# Estimates from a network trained on simulations for possibly hypothetical materials (not first-principles results)

When kagome potassium vanadium antimonide is calculated with ML-r2SCAN+rVV10, the plasma frequency ωp is 2.31 eV. We ran ML-r2SCAN+U on Ba12Nb3VFe4O28 in P1, No. 1 (T = 300 K) and found that its isotopically pure κph is 1.61 W/m-K. When a Re(10-10) contact to WSe2 monolayer is calculated with ML-r2SCAN+rVV10 with HSE06 band edges (remark: this method failed a lab check), the Schottky barrier height for electrons is 0.75 eV. When the ZrTe3(001)/InN(11-20) interface is calculated with ML-r2SCAN+rVV10 (remark: this method failed a lab check), the interface separation energy is 0.57 J/m2. We ran ML-r2SCAN and r2SCAN+rVV10 on In2Po2S in Imm2, No. 44 and found that its optical dielectric constant is 9.6. We ran ML-r2SCAN+rVV10 with HSE06 band edges on Fd-3m LaNi2(111) on Pnma SrH2(100) (remark: this method failed a lab check) and found that its Schottky barrier height for electrons is 1.18 eV. When amorphous scandium tantalum oxide (Ta/(Sc+Ta) = 0.28) is calculated with ML-r2SCAN+rVV10 (remark: a learned potential made the glass), the mass density ρm is 5.47 g/cm^3. When ordered Mg0.25Zn0.75S in I-42m, No. 121 is calculated with ML-r2SCANh, the formation energy per atom is -1.18 eV/atom. When Hf on Ta's site in BiTaO4 in Pnna is calculated with an ML model of the study of a defect (r2SCAN, against HSE06's band edges) (remark: further charges may be stable), the formation energy of the defect with the Fermi level at mid-gap, under growth conditions that favour it is -0.17 eV. When AlO(NO3) in I-4, No. 82 (temperature: 300) is calculated with ML-r2SCAN+rVV10, the Tr(κL)/3 of the isotopically pure material at room temperature (BTE, r2SCAN functional) is 2.09 W/m-K. We ran ML-optB86b-vdW on CaCu2Te2 in R-3m and found that its formation energy per atom is -0.63 eV/atom. We ran ML-r²SCAN on largely disordered Hf3Zr on amorphous ZrO2 (remark: a learned potential made the glass; this method failed a lab check) and found that its effective work function (EWF) is 3.59 eV. We ran ML-r²SCAN on the Ta3Ni4Ge4 (110) surface in Immm, No. 71 and found that its surface energy σ is 1.67 J/m2. When the Si(100)–OsO2 interface is calculated with ML-r2SCAN with HSE06 band edges (remark: this method failed a lab check), the Schottky barrier height for electrons is 0.49 eV. We ran ML-r2SCAN with HSE06 band edges on the GaP(100)–Nb2AlC interface (remark: this method failed a lab check) and found that its Schottky barrier height for electrons is 0.96 eV. When the junction between InxGa1−xAs (x = 0.25) and Ge grown on GaAs(001) is calculated with ML-HSE06 + spin-orbit coupling (remark: this method failed a lab check), the conduction band discontinuity ΔEc (positive if higher in Ge) is 0.22 eV. We ran ML-r²SCAN on a-SiTaMgAlON (14.1 at.% Si, 9 at.% Ta, 9.4 at.% Mg, 6.6 at.% Al, 42.6 at.% O and 18.3 at.% N) (remark: a learned potential made the glass) and found that its energy of formation per atom is -2.34 eV/atom. When Co2FeGa(111)/CaAl4O7(100) is calculated with ML-r2SCAN+rVV10 with HSE06 band edges (remark: this method failed a lab check), the Schottky barrier height for electrons is 1.71 eV. When the Si–Sn antisite pair in zinc-blende Sn0.5Si0.5 (charge: 0) is calculated with ML-r²SCAN, the formation energy of a close antisite pair is -0.02 eV. We ran ML-r2SCAN and HSE06 on CsY2Hf2In3O12 in P2/m, No. 10 and found that its static relative permittivity is 13.9. We ran ML-r2SCAN with hybrid band edges on amorphous Ga0.6Lu0.4O1.5 on GaN (remark: a learned potential made the glass; this method failed a lab check) and found that its electron barrier height is 0.78 eV. We ran ML-r²SCAN on crystalline Zr3TaN4 in contact with HfO2, with 4.5 interfacial O atoms per nm² (remark: a learned potential made the glass) and found that its work per unit area to separate the interface without relaxation is 5.01 J/m2. We ran ML-r2SCAN+rVV10 on the Zn3Se2S (100) surface in C2, No. 5 and found that its surface energy σ is 0.58 J/m2. When the SiAs2 bilayer is calculated with ML-r2SCAN+rVV10 (remark: this method failed a lab check), the separation work is 0.291 J/m2.